Formula & Space group & System & Method & Mean κ_lat at room temperature with no phonon–isotope scattering (r2SCAN phonon BTE) [W/m-K] \\
\hline
Ge2 Sb1 Te6 Tl1 & P-1 & temperature: 300 & ML-r2SCAN+rVV10 & 0.48 \\